According to ML-DFT (r2SCAN), rhombohedral Hf3Pt4Mg (R-3m) has a cohesive energy of 6.51 eV per atom. According to ML-r2SCAN+rVV10, SrPtSi (P-6m2) has a cohesive energy of 5.21 eV per atom. According to ML-DFT (r2SCAN), rhombohedral Ag3Sc5S4 (R-3m) has a cohesive energy of 4.75 eV per atom. According to ML-DFT (r2SCAN), orthorhombic Sc5RuY2 (Pbam) has a cohesive energy of 4.52 eV per atom. According to ML-DFT (r2SCAN), Hf15ZrV2Si12 (P-42m) has a cohesive energy of 6.40 eV per atom. According to ML-DFT (r2SCAN), K2YIO6 (P-1) has a cohesive energy of 4.25 eV per atom. According to ML-DFT (r2SCAN), orthorhombic S3MoIr4 (Pmmm) has a cohesive energy of 5.66 eV per atom. According to ML-DFT (r2SCAN), orthorhombic La6Mg9Al2In (Fmm2) has a cohesive energy of 2.90 eV per atom. At the ML-DFT (r2SCAN) level, tetragonal La6CaCu (I4/mmm) shows a cohesive energy of 3.72 eV per atom. According to ML-DFT (r2SCAN), monoclinic Ni3Ru3Au2 (P2/m) has a cohesive energy of 4.85 eV per atom. At the ML-DFT (r2SCAN) level, CaAg4F6 (P1) shows a cohesive energy of 3.66 eV per atom. According to ML-r2SCAN+rVV10, orthorhombic Ho5Sc4Pt9 (Fdd2) has a cohesive energy of 6.47 eV per atom. At the ML-r2SCAN+rVV10 level, monoclinic Rb3Na2CsBr6 (C2/m) shows a cohesive energy of 3.09 eV per atom. At the ML-r2SCAN+rVV10 level, triclinic C17H13FO2 (P-1) shows a cohesive energy of 5.26 eV per atom. At the ML-DFT (r2SCAN) level, tetragonal Ca2ZnIr5B2 (P4/mbm) shows a cohesive energy of 5.89 eV per atom. At the ML-DFT (r2SCAN) level, tetragonal K2PbCoO4 (I-4) shows a cohesive energy of 3.82 eV per atom. According to ML-DFT (r2SCAN), trigonal Co7Pt2 (P-31m) has a cohesive energy of 4.97 eV per atom. According to ML-DFT (r2SCAN), monoclinic Cs6K2HfSnO8 (P2_1) has a cohesive energy of 4.06 eV per atom. At the ML-DFT (r2SCAN) level, monoclinic TiGa3Cu18Ni (P2/m) shows a cohesive energy of 3.90 eV per atom. According to ML-r2SCAN+rVV10, tetragonal Bi5BTe4 (I4) has a cohesive energy of 2.90 eV per atom. At the ML-r2SCAN+rVV10 level, RbKZn2Cl6 (C2/c) shows a cohesive energy of 3.08 eV per atom. At the ML-DFT (r2SCAN) level, cubic Sr12Au6Al (Im-3) shows a cohesive energy of 2.89 eV per atom. At the ML-DFT (r2SCAN) level, Cu2Mg7S8 (P-3m1) shows a cohesive energy of 3.94 eV per atom. According to ML-DFT (r2SCAN), monoclinic BaNiAl4 (C2/m) has a cohesive energy of 3.84 eV per atom. According to ML-r2SCAN+rVV10, monoclinic ordered Ba1.5Sr0.5Cu (C2/m) has a cohesive energy of 2.83 eV per atom. At the ML-DFT (r2SCAN) level, orthorhombic Ca3Zn9Si2 (Immm) shows a cohesive energy of 2.33 eV per atom. At the ML-DFT (r2SCAN) level, cubic Hf2MnGe (Fm-3m) shows a cohesive energy of 5.19 eV per atom. At the ML-DFT (r2SCAN) level, trigonal Al2ZrC (P3m1) shows a cohesive energy of 5.54 eV per atom. According to ML-DFT (r2SCAN), monoclinic La6RhAu2C (P2_1/c) has a cohesive energy of 4.97 eV per atom. According to ML-DFT (r2SCAN), orthorhombic Ta24W7Fe (Fmmm) has a cohesive energy of 7.87 eV per atom. According to ML-r2SCAN+rVV10, orthorhombic Y6Bi5Te7 (C222) has a cohesive energy of 4.38 eV per atom. According to ML-r2SCAN+rVV10, monoclinic Zr2O3(NO3)2 (C2/m) has a cohesive energy of 5.55 eV per atom.